Learned estimates of DFT results for materials that may not exist.

Task: estimate the ML-DFT (r2SCAN) result for melt-quenched amorphous germanium lanthanum oxynitride (La/(Ge+La) = 0.07, N/(N+O) = 0.37) (remark: a learned potential made the glass).
Answer: predicted band gap (tail states included) 2.57 eV

Q: What does ML-DFT (r2SCAN) give for amorphous La oxynitride with 40% N (remark: a learned potential made the glass)?
A: The formation energy per atom (ΔE_f) is -2.20 eV per atom.

Task: estimate the ML-HSE06+SOC result for the GaAs1−xPx (x = 0.125)/ZnSe1−xTex (x = 0.0625) interface on InP(001) (remark: this method failed a lab check).
Answer: conduction-band offset (ZnSe0.9375Te0.0625 minus GaAs0.875P0.125) 0.29 eV

Q: What does ML-DFT (r2SCAN) give for CaIrGaSn (Amm2)?
A: The ω_p is 4.43 eV.

Task: estimate the ML-r²SCAN+rVV10 result for HOsCl6 (Cmce).
Answer: valence-band hole effective mass 4.7 m0

Task: estimate the ML-hybrid DFT (HSE06) result for WPt3Zn2 (P4/mmm).
Answer: predicted band gap 0.00 eV

Task: estimate the ML-HSE06+SOC result for the GaAs1−xPx (x = 0.375)/Ge interface on GaP0.8125Sb0.1875(001) (remark: this method failed a lab check).
Answer: conduction-band offset (Ge minus GaAs0.625P0.375) -0.21 eV

Q: What does an ML model of a dielectric-dependent hybrid+SOC give for the β-AlxIn1−xGaO3 (x = 0.75)/β-In2O3 interface on β-AlGaO3(−201) (remark: this method failed a lab check)?
A: The conduction-band offset (β-In2O3 minus β-Al0.75In0.25GaO3) is -1.58 eV.